Output of a DFT surrogate for materials that may not exist

crystalline HfTiN2 on amorphous ZrO2 was studied in ML-r2SCAN meta-GGA (remark: a learned potential made the glass), where its unrelaxed work of separation equals 2.58 J/m².
Within ML-r2SCAN meta-GGA, MgNi on amorphous ZrO2 (remark: a learned potential made the glass) is found to have an unrelaxed work of separation of 2.06 J/m².
Within ML-r2SCAN meta-GGA, crystalline Ti3Mg on amorphous HfO2, interfacial oxygen 4.5 nm⁻² (remark: a learned potential made the glass) is found to have an unrelaxed work of separation of 3.73 J/m².
Within ML-r2SCAN meta-GGA, ReLu on amorphous ZrO2 (remark: a learned potential made the glass) is found to have an unrelaxed work of separation of 4.05 J/m².
Within ML-r2SCAN meta-GGA, GaRu on amorphous HfO2 (remark: a learned potential made the glass) is found to have an unrelaxed work of separation of 1.10 J/m².
crystalline Ag3Y on amorphous Al2O3, interfacial oxygen 4.5 nm⁻² was studied in ML-r2SCAN meta-GGA (remark: a learned potential made the glass), where its unrelaxed work of separation equals 3.48 J/m².
Within ML-r2SCAN meta-GGA, crystalline HfScC2 on amorphous HfO2 (remark: a learned potential made the glass) is found to have an unrelaxed work of separation of 3.84 J/m².
Ba3Ta on amorphous HfO2 was studied in ML-r2SCAN meta-GGA (remark: a learned potential made the glass), where its unrelaxed work of separation equals 2.51 J/m².
Hf3Mo on amorphous ZrO2 was studied in ML-r2SCAN meta-GGA (remark: a learned potential made the glass), where its unrelaxed work of separation equals 4.24 J/m².
Within ML-r2SCAN meta-GGA, crystalline RuNb on amorphous HfO2 (remark: a learned potential made the glass) is found to have an unrelaxed work of separation of 3.24 J/m².
Pd3Ru on amorphous HfSiO4 was studied in ML-r2SCAN meta-GGA (remark: a learned potential made the glass), where its unrelaxed work of separation equals 0.71 J/m².
Within ML-r2SCAN meta-GGA, largely disordered La on amorphous ZrO2 (remark: a learned potential made the glass) is found to have an unrelaxed work of separation of 4.24 J/m².
Within ML-r2SCAN meta-GGA, largely disordered Rh3Y on amorphous Al2O3 (remark: a learned potential made the glass) is found to have an unrelaxed work of separation of 3.22 J/m².
Hf3W on amorphous HfO2 was studied in ML-r2SCAN meta-GGA (remark: a learned potential made the glass), where its unrelaxed work of separation equals 3.78 J/m².
Mn3Ca on amorphous Al2O3 was studied in ML-r2SCAN meta-GGA (remark: a learned potential made the glass), where its unrelaxed work of separation equals 2.22 J/m².
Within ML-r2SCAN meta-GGA, largely disordered Cd on amorphous ZrO2 (remark: a learned potential made the glass) is found to have an unrelaxed work of separation of 0.47 J/m².